# Surrogate-model predictions for possibly hypothetical materials

Formula; Symmetry; Theory; Remark; Result
Y₄ThN₅; R-3m; ML-DFT (r2SCAN); -; net spin moment 0.000 μB/atom
SrCoGaSi₂; Imm2; ML-DFT (r2SCAN); -; T_lum (film thickness 10 nm) 24.6 %
Zr₂RhFe₆; Cm; ML-DFT (r2SCAN); -; reflectance (λ = 650 nm) 59.9 %
Zn₅Sn₄Ta₂O₁₈; R-3; ML-DFT (r2SCAN); -; strongest IR peak position 391 cm-1
Ag₃Al₄Ga₂; P3m1; ML-DFT (r2SCAN); -; interband contribution to ε2 at 1.5 eV 37.5
TiPt₁₂Rh₃; Im-3m; ML-DFT (r2SCAN); -; E 233 GPa
Fr₂LiAmCl₆; Fm-3m; ML-r²SCAN+rVV10 shifted to the HSE06 gap; -; direct optical absorption onset E_onset at 10 μm⁻¹ 5.02 eV
C4H12TlLi; P21/c; ML-r²SCAN+rVV10 shifted to the HSE06 gap; -; direct optical absorption onset E_onset at 1 μm⁻¹ 4.31 eV
KTlCu₂Cl₄; I222; ML-r²SCAN+rVV10; -; mh* (∥ c) 2.11 m₀
BaBi₆O₄(AsO₄)₄; C2; ML-r²SCAN shifted to the HSE06 gap; -; Δn(λ → ∞) 0.042
Pt3Sn(111) on OsO2(110) (rutile structure); -; ML-r²SCAN+rVV10; this method failed a lab check; contact angle θ 87 °
Bi4S3Se; Pm; ML-r²SCAN+rVV10; -; L* 74.7
ordered Mg₀.₅Cd₀.₅SnAs₂; I-4; ML-r²SCAN+rVV10 and r²SCAN; -; Fröhlich electron-phonon coupling parameter for holes 0.184
Ti₃NbC₄; Pm-3m; ML-DFT (r2SCAN); -; L* 73.0
Al0.125Ga0.875As/Al0.5625Ga0.4375P on GaAs(001); -; ML-HSE06 + spin-orbit coupling; -; predicted band gap of Al₀.₅₆₂₅Ga₀.₄₃₇₅P 1.82 eV
cubic BaSnO₃(100)/orthorhombic MoO₃(100) heterojunction; -; ML-r²SCAN+rVV10 with HSE06 band edges; -; conduction band step from MoO₃ to BaSnO₃ 1.42 eV